ML-r2SCAN gives the (100) surface of Sn2Nb2O7 (P1) an ionization potential of 5.44 eV.
ML-r2SCAN+U predicts that Rb₂Ba₄Mn₅WO₁₈ (P3̄m1, No. 164) has an energy of formation of -2.41 eV per atom.
ML-r2SCAN gives the Mg₃MoPt₄Rh₈ (001) surface (P2/m, No. 10) a surface energy of 1.80 J/m².
ML-r2SCAN gives amorphous Cr47Fe27B26 (remark: a learned potential made the glass) a formation energy of 0.14 eV/atom.
ML-r2SCAN predicts that Ag₃Ni₇Al₂ (P4/mmm, No. 123) has a bulk modulus of 158 GPa.
ML-r2SCAN gives Gd3Bi5O12 (I-43m) (remark: without LO-TO splitting) a top optical phonon of 638 cm⁻¹.
ML-r2SCAN+rVV10 predicts that the Hg₃Se₂S (100) surface (Cmc2₁, No. 36) has an ionization potential of 5.54 eV.
ML-HSE06 gives N_C in GeSi₅C₆ (C2/c, No. 15) (remark: further charges may be stable) a transition level above valence band (+1/0) of 2.70 eV.